{"compound": "CoSn (10-10)/ScTaO4 (11-1)", "method": "ML-r2SCAN+rVV10 with HSE06 band edges", "remark": "this method failed a lab check", "electron barrier [eV]": 1.62}
{"compound": "MgGeTeO6", "space_group": "P-31c", "system": "(11-24) surface", "method": "ML-r2SCAN", "surface energy [J/m2]": 1.22}
{"compound": "La5C3N", "space_group": "P63/mcm", "system": "(11-22) surface", "method": "ML-r2SCAN+rVV10", "work function [eV]": 2.44}
{"compound": "AgPt2S3", "space_group": "C2/m", "system": "(42-3) surface", "method": "ML-r2SCAN+rVV10", "surface energy [J/m2]": 0.88}